Rough figures, taken from calculations and perturbed at random.

Based on approximate DFT-HSE06, the double donor level (2+/+) above E_v for a magnesium–hydrogen defect pair (Mg_C–H_i) in cubic diamond (C) (remark: at or just beyond a band edge in HSE06) is estimated at 0.1 eV.
The entry for gallium replacing silicon at site 4 (surrounded by 1 Ti and 4 Si) in atomic plane 2 of sample 19 of an amorphous Ti0.50Si0.50 contact on silicon records the approximate r2SCAN (VASP, relaxed, force limit: 0.01) segregation energy relative to the bulk as about -0.97 eV.
[approximate DFT-HSE06] The pair binding energy for Zr_La′ + V_O′′ ⇌ (Zr_La-V_O)′′′ (isolated defects minus complex) for a zirconium–vacancy defect pair (Zr_La–V_O) in hexagonal La2O3 is 0.52 eV.
For the CdxMg1−xS (x = 0.0625)/HgxZn1−xS (x = 0.5) heterojunction, strained to GaAs (110), the CBO (Hg0.5Zn0.5S − Cd0.0625Mg0.9375S) at the approximate HSE06+SOC level of theory is -1.72 eV.
The predicted donor level (+/0) above E_v for a beryllium–gallium defect pair (Be_Si–Ga_Si) in 4H-SiC (remark: Be_Si–Ga_Si(+1) may not be converged; at or just beyond a band edge in HSE06), using approximate DFT-HSE06, is about 0.24 eV.
Approximate DFT-r2SCAN puts the diffusion activation energy Q for titanium-vacancy-assisted migration of titanium-site gold in hcp Ti (P63/mmc, No. 194) at about 2.32 eV.
With the approximate DFT-HSE06 functional, the donor level (+/0) above E_v for La on Ca's site next to a vacancy of F in CaF2 (Fm-3m) works out to 8.23 eV.
Note on F-43m InAs(111)A on top of R3m Sb2TeSe2(0001): VBO (InAs − Sb2TeSe2) with approximate r2SCAN+rVV10 with HSE06 band edges is about 0.58 eV.
For the E_seg (from bulk Ge) of Sn in place of Ge at the interface of GaAs on Ge(001) (0.78×10¹⁴ per cm²), approximate DFT-r2SCAN yields -0.2 eV.
The approximate DFT-HSE06 VBO (Al0.25Ga0.75As − GaAs) for the interface of Al0.25Ga0.75As grown on (001) GaAs is 0.0 eV.
